Estimates, from a fitted model

Columns: ML-estimated thermal conductivity [W/(m K)]; ML-estimated shear modulus [GPa]; ML-estimated Debye temperature Θ_D [kelvin]; ML-estimated highest Γ-point phonon frequency [meV]
Rb2DyBr5 = 0.59 6.7 128 23.5
lutetium selenide Lu2Se3 = 3.08 28.7 216 24.7
Al4C2.95Ge0.05 = 13.6 106 800 105
B5MgO10Tb = 5.9 85 730 167
Na2Hg3Cl5 = 0.449 7.6 141 32.2
ClHK2O = 1.48 10.0 250 262
barium mercury selenide Ba2HgSe4 = 0.470 16.6 168 28.5
Nb0.952B1.4O0.6 = 34.1 176 706 102
rubidium silver telluride RbAg5Te3 = 0.193 11.2 136 20.5
MnPPt = 6.0 51 250 48.5
CuN = 14.0 28.7 313 109
Cd9Sn3P10 = 1.88 28.4 249 40.7
Cs2Te0.99Se0.01Br6 = 0.432 7.0 122 24.7
AgO8W2Yb = 2.54 48.3 325 115
cesium lead chloride CsPb3Cl13 = 0.50 5.6 126 42.6
CdSn0.2Ge0.8P2 = 6.1 35.5 325 47.7
Ca0.86Eu0.14ZrO3 (Pnma) = 2.76 88 584 92.4
intermetallic LiEuBi = 2.11 24.5 189 30.0
thulium zirconium arsenide Tm2Zr12As7 (No. 176) = 6.6 68 315 35.4
lanthanum zinc phosphide La6ZnP15 = 1.97 39.7 333 51.5
chromium copper platinum selenide Cr1.84CuPt0.16Se4 = 1.82 27.8 238 35.6
LiY0.34Lu0.66F4 = 4.00 36.0 376 61.8
cadmium strontium fluoride Cd0.46Sr0.54F2 (No. 225) = 2.15 31.1 333 45.1
Cu0.45Ag0.5InTe1.75Se0.25 = 1.06 16.5 176 24.1